crystal  space group  system  functional  result
Na3MoO3Cl3  No. 146  -  ML-r2SCAN meta-GGA  E_CB2 − E_CB1 0.23 eV
Ni3SnSb  No. 187  -  ML-r2SCAN meta-GGA  mean acoustic wave velocity 2.93 km s⁻¹
Pt7Ni  No. 139  -  ML-r2SCAN meta-GGA  66 component of the elastic stiffness tensor in Voigt notation 91.9 GPa
Sr3ScGaSb4  P-421m  -  ML-r2SCAN+rVV10  fraction of incident sunlight absorbed by an opaque specimen 64.2 %
ordered CdSn0.5Si0.5As2  No. 82  point defect Mn_Si  ML-r2SCAN+rVV10, against HSE06's band edges  deepest defect level measured from the nearest band edge 0.332 eV
ordered SnTe0.5Se2S3.5  No. 55  -  ML-HSE06 hybrid DFT  refr. index 2.69
Ti6InIr  No. 139  -  ML-r2SCAN meta-GGA  reflectivity (633 nm) 56.6 %
Mg3Ir2Ca3  No. 189  -  ML-r2SCAN meta-GGA  volume-normalized absorption cross section of a small nanosphere in water (700–1350 nm) 5.69 μm²/μm³
ZnSe0.9375Te0.0625/In0.25Ga0.75As0.25P0.75, coherently strained to (001)-oriented GaP  -  -  ML-HSE06 + spin-orbit coupling  predicted band gap of In0.25Ga0.75As0.25P0.75 1.80 eV
InRh3ZnGa  No. 82  -  ML-r2SCAN meta-GGA  θD 372 K
rhombohedral RbNdO2(10-14)/cubic CrN(100)  -  -  ML-r2SCAN+rVV10  shortest distance across the interface 2.03 Å
Be3CoFe8O16  No. 115  -  ML-r2SCAN+U and HSE06  maximum energy harvesting figure of merit 0.04 GPa
La7Si  No. 139  -  ML-r2SCAN meta-GGA  largest principal plasma frequency 3.02 eV
La5Sn2Bi  C2/m  -  ML-r2SCAN meta-GGA  theoretical density 6.92 g/cc
Co4N  No. 123  -  ML-r2SCAN meta-GGA  magnitude of the spin polarization at the Fermi level 70.1 %
ordered Sr0.5Ca2.5P2  No. 164  -  ML-r2SCAN meta-GGA  highest phonon frequency ω_max 339 cm^-1